Surrogate-model predictions for materials that may not exist (not calculations)

Crystal  Symmetry  Functional  Remark  Result
Pnma Cs2S(001) on Fd-3m Ge(100)  -  ML-r2SCAN+rVV10  this method failed a lab check  work of separation 0.75 J/m²
KGdW2O8 (potassium gadolinium double tungstate)  P-3m1  ML-r2SCAN  -  formation energy -2.70 eV/atom